Estimates, from a fitted model

Columns: ML-estimated band gap [eV]; ML-estimated shear modulus [GPa]; ML-estimated atomic volume [Å^3]; ML-estimated Debye temperature θ_D [K]; ML-estimated bulk modulus [GPa]
Ca₀.₈Sr₀.₂Br₂ = 6.28 9.8 33.2 174 21.1
AgGa0.3In0.7Te2 = 1.06 15.3 31.8 164 36.9
Yb₆Ni(GeO₇)₂ = 3.76 65 12.04 419 159
CaI0.5Cl1.5 = 6.59 9.9 31.8 195 18.9
LaCuSe₀.₈Te₀.₂O (P4/nmm) = 2.58 36.0 18.56 271 79
Dy₂W₂O₇ = 0.40 81 12.37 411 175
Gd₃BTeO₉ = 4.36 59 12.35 397 142
Cs₀.₁₈Rb₂.₈₂TbBr₆ = 5.00 6.1 39.9 124 12.8
RuSe₁.₃O₀.₆ = 0.97 95 15.42 398 168
Cd₀.₀₇Zn₀.₉₃Se = 2.56 27.1 23.1 267 63
CuTa₃(BiO₃)₄ = 2.02 53 13.65 311 108
Tl₂SnAs₁.₇Bi₀.₃Se₆ = 1.01 11.4 28.1 149 24.3
ZnS0.78Te0.22 (F-43m) = 2.90 30.7 21.4 302 73
YCuEuS₃ (Pnma) = 1.88 32.1 21.7 281 58
Cs₃CaFeAs₄O₁₄ = 2.81 24.6 17.22 310 53
Eu₃Ge(SbTe₄)₂ = 0.49 17.1 32.6 164 32.8
EuBS₂O₉ = 3.73 29.7 12.19 383 49.8
TbGa₃S₆ = 2.73 27.2 21.4 292 56
As₀.₅₃P₀.₄₇ = 0.16 23.9 20.8 258 31.1
Ag1.9Cu0.1ZnGeTe4 (Pc) = 0.80 16.2 29.5 179 42.4
Ba5Tb4Te11 = 1.45 18.9 37.2 170 34.8
CeBe₃P₃ = 0.44 62 15.84 491 90
Al₃₃Si₁₆O₆₄ = 6.53 79 11.27 746 124
Bi0.04N0.006Te0.054Pb0.98Se0.98 = 0.23 25.3 29.0 167 50
AuH₉N₃Cl₃ = 2.96 6.9 11.92 217 15.3
Zn0.55S0.72Ga0.28P0.45 = 1.97 35.2 19.81 329 63
Ca₆ZrTe₈ = 1.59 22.5 32.1 216 35.7
Co₄Sn₂O₉F₂ = 1.95 66 10.88 453 152
Li2Hg3Te8Sn2 = 0.65 11.3 32.3 142 25.8
Zn2Ru2O7 = 0.24 72 10.77 520 194
Li₂InHgS₄ = 2.59 16.4 22.3 241 42.8
Li₁.₀₈Cs₀.₉₂NiSn₃S₈ (Fd3̄m) = 1.50 21.2 23.2 249 40.6